# Learned estimates of DFT results (not simulated directly)

When monolayer SnS in contact with Tl(10-10) is calculated with ML-r2SCAN+rVV10, the unrelaxed work of separation W_sep is 0.5 J/m^2.
We ran ML-r2SCAN+rVV10 on monolayer MoSSe (S side down) on NbSe2 and found that its unrelaxed work of separation W_sep is 0.3 J/m^2.
When monolayer MoS2 in contact with Cu(110) is calculated with ML-r2SCAN+rVV10, the unrelaxed work of separation W_sep is 1.1 J/m^2.
When monolayer GaS in contact with TaN(110) is calculated with ML-r2SCAN+rVV10, the unrelaxed work of separation W_sep is 2.8 J/m^2.